## InS (Pnnm), Br on S's site, in the growth that favours it most
ML-r²SCAN with HSE06 band edges results
remark: further charges may be stable
formation energy with Fermi level at valence band top (charge +1): -0.9 eV